Q: What does ML-r2SCAN give for H32C28N2O5 [P-1, triclinic]?
A: The K0 is 11.5 GPa.

Task: estimate the ML model of a dielectric-dependent hybrid with spin–orbit coupling result for β-AlIn0.5Ga0.5O3/β-In0.25Ga1.75O3, pseudomorphic on β-Al0.75In0.5Ga0.75O3(001) (remark: this method failed a lab check).
Answer: valence band offset (first layer relative to the second layer) -0.05 eV

Q: What does ML-r2SCAN give for Sn4Sb [C2/m]?
A: The rigidity modulus is 22.4 GPa.

Q: What does ML-r²SCAN+rVV10 with HSE06 band edges give for C2/m In2Ge2O7(010) on I-42d CuInSe2(110)?
A: The valence band offset (film relative to the substrate) is -2.85 eV.